Surrogate-model predictions

## Fe (110) on a Ta<sub>2</sub>B (101) substrate
ML-estimated r²SCAN+rVV10 results
remark: this method has passed no lab check, and failed one on pairs that react
reversible work per unit area to separate the interface into two free surfaces: 4.78 J/m2

## Fd-3m LaMg2(100) on F-43m ZrCoBi(100)
ML-estimated r²SCAN+rVV10 results
remark: this method failed a lab check: work of separation
work per unit area to separate the interface into two free surfaces: 2.11 J/m2

## P63/mcm Sc5Si3(0001) on R-3m KNdTe2(0001)
ML-estimated r²SCAN+rVV10 results
remark: this method failed a lab check: work of separation
work per unit area to separate the interface into two free surfaces: 0.72 J/m2

## MgV<sub>2</sub>O<sub>6</sub> (10-1) on top of K<sub>2</sub>Te (110)
ML-estimated r²SCAN+rVV10 results
work per unit area to separate the interface into two free surfaces: 0.46 J/m2

## Fm-3m Na2S(110) on Pnma Ca3AsN(100)
ML-estimated r²SCAN+rVV10 results
work per unit area to separate the interface into two free surfaces: 0.65 J/m2

## Mo<sub>3</sub>Si (100) on top of Ca<sub>2</sub>Sn (100)
ML-estimated r²SCAN+rVV10 results
remark: this method failed a lab check: work of separation
work per unit area to separate the interface into two free surfaces: 2.09 J/m2

## Mo (110) on top of YPt<sub>3</sub> (111)
ML-estimated r²SCAN+rVV10 results
work per unit area to separate the interface into two free surfaces: 4.51 J/m2

## Ce (001) on a Ni<sub>2</sub>Si (101) substrate
ML-estimated r²SCAN+rVV10 results
remark: this method has passed no lab check, and failed one on pairs that react
reversible work per unit area to separate the interface into two free surfaces: 3.54 J/m2